# A fitted model's guesses for materials that may not exist (not simulated directly)

At the ML-DFT (r2SCAN) level, Cr2MnBiN (space group P4/mmm) shows an αs (opaque sample) of 47.9 %. At the ML-DFT (r2SCAN) level, Hf2PdSi2 (space group C2/m) shows a C12 of 133 GPa. According to ML-DFT (r2SCAN), SrTlAgF6 (space group Cmcm) has a volume per atom of 15.8 A^3/atom. According to ML-r2SCAN shifted to the HSE06 gap, ZnSO4 (space group Pnma) has a refractive index extrapolated to infinite wavelength of 1.68. At the ML-r2SCAN+rVV10 level, Ca2BiI (space group C2/c) shows a C33 of 47 GPa. According to ML-DFT (r2SCAN), Zr4AlN2 (space group P6/mmm) has a C33 of 281 GPa. According to ML-DFT (r2SCAN), LaAgSn2 (space group P4/mmm) has an interband imaginary permittivity ε″ at 5 eV of 7.25. At the ML-r2SCAN+rVV10 level, Cs2Sn2S5 (space group C2/m) shows a DOS effective mass md* of the conduction band of 0.56 m0. According to ML-r2SCAN+U and HSE06, Y2FeNbO7 (space group Imma) has an optical polarizability of 17.5 Å³ per formula unit. According to ML-DFT (r2SCAN), Ti8Co3Pd (space group P4/mmm) has a C11 of 260 GPa. According to ML-r2SCAN+SOC, (S10H6)(S8H4N2) (space group P-1) has a conduction band spin splitting parameter αc of 0.0000 eV Å. According to ML-r2SCAN shifted to the HSE06 gap, Cs2Zn(SeO3)2 (space group R-3m) has a threshold energy for direct absorption of 1 per micrometer of 5.91 eV. At the ML-DFT (r2SCAN) level, Ti4CoPd3 (space group P4/mmm) shows a B/G of 2.85. According to ML-DFT (r2SCAN), HfZrB2As2 (space group I4mm) has a √⟨v_F²⟩ of 7.14 ×10⁵ m/s. At the ML-r2SCAN+rVV10 and r2SCAN level, GaSi21Bi3Se12S36 (space group P3m1) shows a maximum longitudinal piezoelectric strain constant of 3.4 pC/N. According to ML-r2SCAN+SOC, Sr2Ti3Nb4O18 (space group P21/c) has a spin-orbit-induced spin splitting in the conduction band of 0.0 meV.